Approximate values: calculated results with some random noise added.

In the case of Sb for Si in plane 3 (site 1, with 4 Si as neighbours) at a contact of amorphous Ni0.50Si0.50 on Si, sample 3, the segregation energy from the bulk from approximate r2SCAN (VASP, unrelaxed, k points: 4, spin orbit: False) is about -0.7 eV.
For reference, the approximate HSE06 + SOC segregation energy from the bulk for P_i in the a-Ti0.50Si0.50 layer of a contact to Si (site 3, coordination 4 Ti + 4 Si, sample 17) is -0.54 eV.
The value we adopt for the approximate r2SCAN (VASP, unrelaxed, k points: 2, spin orbit: False) segregation energy from the bulk of In_Si at the a-Ti0.33(Si,Ge)0.67/Si0.5Ge0.5 contact (sample 4, plane 2, site 1, neighbours: 1 Ge, 3 Si) is about -1.04 eV.
The segregation energy from the bulk obtained with approximate HSE06 + SOC for As for Ge in the film (site 7, with 4 Ti and 1 Ge as neighbours) at a contact of amorphous Ti0.50Ge0.50 on Ge, sample 2 is about -1.57 eV.
Note on P_Si at the a-Ti0.50(Si,Ge)0.50/Si0.5Ge0.5 contact (sample 4, plane 3, site 2, neighbours: 1 Ge, 3 Si): segregation energy from the bulk with approximate r2SCAN (VASP, relaxed) is about -0.59 eV.
For the segregation energy from the bulk for the As-for-Si substitution at plane 5, site 1 (4-fold coordinated by Si) in wide sample 1 of the a-Ti0.50Si0.50-on-Si contact, the approximate HSE06 + SOC value is -0.33 eV.
With exchange and correlation described by approximate r2SCAN (VASP, relaxed, spin orbit: False), the segregation energy from the bulk for sample 9 of the contact of amorphous Ti0.50(Si,Ge)0.50 on Si0.5Ge0.5 with Ge replaced by Sb at plane 4, site 4 (1 Ge and 3 Si neighbours) is about -0.1 eV.
For a system consisting of the B-doped a-Ti0.50Si0.50/Si contact (sample 22, dopant on Si site 2 in plane 3, with 4 Si neighbors), the approximate HSE06 (Ansatz, unrelaxed) segregation energy from the bulk is about -0.37 eV.
The entry for Ga_Si at the a-Ti0.50(Si,Ge)0.50/Si0.5Ge0.5 contact (sample 10, plane 1, site 1, neighbors: 2 Ti, 2 Ge, 1 Si) records the approximate r2SCAN (VASP, relaxed) segregation energy from the bulk as -0.62 eV.
[approximate HSE06 + SOC] The segregation energy from the bulk for the As_Ge substitutional defect with 3 Ti, 2 Ge and 1 Si neighbours in the a-Ti0.33(Si,Ge)0.67 contact layer on Si0.5Ge0.5 (site 5 of sample 4) is about -1.35 eV.
